Li3LaSb2 (P-3m1) by ML-DFT (r2SCAN) => mean lattice thermal conductivity with one isotope of each element at 300 K by the Boltzmann equation in r2SCAN 3.9 W/(m K)
NiSi₃P₄ (No. 121), calculated at 300 K by ML-DFT (r2SCAN) => isotopically pure lattice thermal conductivity 49 W/(m K)
SrZnNiF₆ (No. 163), calculated at 300 K by ML-r²SCAN+U => isotopically pure lattice thermal conductivity 3.5 W/(m K)
antifluorite K₂Te, calculated at 300 K by ML-r²SCAN+rVV10 => isotopically pure lattice thermal conductivity 2.77 W/(m K)
SrWO4 (P2/c) by ML-DFT (r2SCAN) => mean lattice thermal conductivity with one isotope of each element at 300 K by the Boltzmann equation in r2SCAN 3.2 W/(m K)
SrCuF₄ (No. 140), calculated at 300 K by ML-DFT (r2SCAN) => isotopically pure lattice thermal conductivity 3.8 W/(m K)
CeAlBO₅ (No. 15) by ML-DFT (r2SCAN) => mean lattice thermal conductivity with one isotope of each element at 300 K by the Boltzmann equation in r2SCAN 7.2 W/(m K)
HgSiSe₃ (No. 20) by ML-DFT (r2SCAN) => mean lattice thermal conductivity with one isotope of each element at 300 K by the Boltzmann equation in r2SCAN 0.69 W/(m K)
MgZnCo₄O₈ (No. 1) by ML-DFT (r2SCAN) => mean lattice thermal conductivity with one isotope of each element at 300 K by the Boltzmann equation in r2SCAN 36 W/(m K)
YAg₃Sc₂Se₆ (No. 12) by ML-r²SCAN+rVV10 => mean lattice thermal conductivity with one isotope of each element at 300 K by the Boltzmann equation in r2SCAN 0.71 W/(m K)
Ba₃ScInO₆ (No. 167), calculated at 300 K by ML-DFT (r2SCAN) => isotopically pure lattice thermal conductivity 4.7 W/(m K)
Al₄TiSi₂S₉F₆ (No. 63), calculated at 300 K by ML-DFT (r2SCAN) => isotopically pure lattice thermal conductivity 6.4 W/(m K)
Pb₂Bi₂Te₄Se (No. 164) by ML-r²SCAN+rVV10 => mean lattice thermal conductivity with one isotope of each element at 300 K by the Boltzmann equation in r2SCAN 1.00 W/(m K)
Li₅Cd₄Al₂VS₁₂ (No. 6) by ML-DFT (r2SCAN) => mean lattice thermal conductivity with one isotope of each element at 300 K by the Boltzmann equation in r2SCAN 2.88 W/(m K)
K3TaTe4 (Pnma), temperature: 300 by ML-DFT (r2SCAN) => mean lattice thermal conductivity with one isotope of each element at 300 K by the Boltzmann equation in r2SCAN 0.260 W/(m K)
GaNb₄Te₆Se₂ (No. 44), calculated at 300 K by ML-r²SCAN+rVV10 => isotopically pure lattice thermal conductivity 5.7 W/(m K)
B₅Lu₃O₁₂ (No. 148), temperature: 300 by ML-DFT (r2SCAN) => mean lattice thermal conductivity with one isotope of each element at 300 K by the Boltzmann equation in r2SCAN 4.2 W/(m K)
Mg₅Cd₄Hg₆Te₉S₆ (No. 11) by ML-DFT (r2SCAN) => mean lattice thermal conductivity with one isotope of each element at 300 K by the Boltzmann equation in r2SCAN 0.53 W/(m K)
CdZnBeSe3 (Immm) by ML-r²SCAN+rVV10 => mean lattice thermal conductivity with one isotope of each element at 300 K by the Boltzmann equation in r2SCAN 5.1 W/(m K)
Cu2HgGeTeS3 (Cm), at 300 K by ML-DFT (r2SCAN) => isotopically pure lattice thermal conductivity 1.27 W/(m K)
LaCr₃As₂S₆O₃ (No. 13), temperature: 300 by ML-DFT (r2SCAN) => mean lattice thermal conductivity with one isotope of each element at 300 K by the Boltzmann equation in r2SCAN 2.64 W/(m K)
Na3OCl (Pm-3m) by ML-DFT (r2SCAN) => mean lattice thermal conductivity with one isotope of each element at 300 K by the Boltzmann equation in r2SCAN 2.25 W/(m K)
Hg₃O₂Cl₂ (No. 199), calculated at 300 K by ML-r²SCAN+rVV10 => isotopically pure lattice thermal conductivity 0.96 W/(m K)
Ag₂HgSiTe₄ (No. 82), temperature: 300 by ML-DFT (r2SCAN) => mean lattice thermal conductivity with one isotope of each element at 300 K by the Boltzmann equation in r2SCAN 0.42 W/(m K)
Ba₃AsP (No. 65), calculated at 300 K by ML-r²SCAN+rVV10 => isotopically pure lattice thermal conductivity 0.97 W/(m K)
MgCdS₂ (No. 160) by ML-r²SCAN+rVV10 => mean lattice thermal conductivity with one isotope of each element at 300 K by the Boltzmann equation in r2SCAN 11.6 W/(m K)
CuAl₃O₆ (No. 146), calculated at 300 K by ML-DFT (r2SCAN) => isotopically pure lattice thermal conductivity 22.0 W/(m K)
Ag₂Te₂Au₂S₃O₃ (No. 146), calculated at 300 K by ML-r²SCAN+rVV10 => isotopically pure lattice thermal conductivity 0.41 W/(m K)
rhombohedral perovskite LaCrO₃, calculated at 300 K by ML-r²SCAN+U => isotopically pure lattice thermal conductivity 4.1 W/(m K)
Nb₂Co₂AlBi (No. 122) by ML-DFT (r2SCAN) => mean lattice thermal conductivity with one isotope of each element at 300 K by the Boltzmann equation in r2SCAN 13.4 W/(m K)
Sm₄N₂S₃ (No. 12), calculated at 300 K by ML-DFT (r2SCAN) => isotopically pure lattice thermal conductivity 7.2 W/(m K)
Mn₂AlNi₂AgF₁₂ (No. 160), calculated at 300 K by ML-r²SCAN+U => isotopically pure lattice thermal conductivity 1.81 W/(m K)